Output of a DFT surrogate (not calculations):

1. InSe2 (Pma2): ML-r²SCAN+rVV10 hole mass 1.11 m_e
2. VHfZnN (150) surface (Cmcm): ML-r²SCAN adsorption energy of F by r2SCAN -2.37 eV
3. Hf(0001)/1L-ZrS2 junction: ML-r²SCAN+rVV10 with HSE06 band edges (remark: this method failed a lab check) electron barrier 0.61 eV
4. CaGe5O8 (I-4m2): ML-r²SCAN+U electron effective mass 1.15 m_e
5. YbSr (100) surface (Pnma): ML-r²SCAN work function 2.61 eV
6. Ba2B5O9Br (Pnn2): ML-r²SCAN hole mass 6.7 m_e
7. ZnIn2GeP4 (I-42m): ML-r²SCAN+rVV10 mean lattice thermal conductivity with one isotope of each element at 300 K by the Boltzmann equation in r2SCAN 35 W/(m K)
8. InPd3 (Pm-3), Pd vacancy diffusion, path: the easiest: ML-r²SCAN on a learned potential's paths migration barrier 0.93 eV